According to ML-r2SCAN, a-As$_{24}$Nb$_{15}$Te$_{61}$ (remark: a learned potential made the glass) has a static dielectric constant of 25.1.
At the ML-r2SCAN+rVV10 level, the (0001) surface plane of TaV$_3$Se$_8$ (space group #166) shows a work function of 5.52 eV.
At the ML-r2SCAN level, the HfO$_2$/largely disordered Hf$_3$Ni interface, with 4.5 interfacial O atoms per nm² (remark: a learned potential made the glass) shows a unrelaxed work of separation of 3.87 J/m².
At the ML-r2SCAN level, Ga$_3$P$_5$Ru$_2$O$_{20}$ (space group #80) shows an estimated band gap of 1.24 eV.